monoclinic Ge3Mo2O12 (P21/c, monoclinic) by ML-r²SCAN+rVV10 → B0 99 GPa
tetragonal Nb2Zn2Au (P4/mbm, tetragonal) by ML-r2SCAN meta-GGA → predicted band-gap energy 0.00 eV
rhombohedral magnesium orthovanadate (Mg3V2O8) (R-3m, rhombohedral), substitutional silicon on the vanadium site by ML-HSE06 hybrid DFT (remark: further charges may be stable) → (0/-) defect level above the top of the valence band 1.13 eV
film of Cu (110) [Fm-3m] on ZnPtF6 (01-12) [R-3] by ML-r²SCAN+rVV10 with HSE06 band edges (remark: this method failed a lab check) → Ec − EF at the interface 0.96 eV
melt-quenched amorphous Si24.2Y8.1Ti1.8Mg1.1O65 by ML-r2SCAN meta-GGA (remark: a learned potential made the glass) → predicted band gap including tail states 3.67 eV
tetragonal TaNi3 (I4/mmm, tetragonal) by ML-r2SCAN meta-GGA → ΔHf -0.34 eV/atom
NaCu2Mo3O12 (P-1) by ML-r²SCAN+U (remark: without LO-TO splitting) → highest optical phonon frequency at Γ 970 cm⁻¹
ThAlN3 (C2) by ML-r2SCAN meta-GGA → average linear thermal expansion coefficient at 300 K 5.1 10⁻⁶/K
Nb (110)–1L-GaS interface by ML-r²SCAN+rVV10 with HSE06 band edges (remark: this method failed a lab check) → Ec − EF at the interface 1.51 eV
(1 1 -1) monoclinic CaYGaGeO6 surface (P21, monoclinic) by ML-r²SCAN+rVV10 → surface formation energy 1.66 J/m²
amorphous tungsten-niobium (88 at.% W and 12 at.% Nb) by ML-r2SCAN meta-GGA (remark: a learned potential made the glass; the modulus is about 15% above a fully relaxed glass's) → Young's modulus 214 GPa
monoclinic La5AgBa4 (C2/m, monoclinic) by ML-r²SCAN+rVV10 → intraband plasma frequency 1.82 eV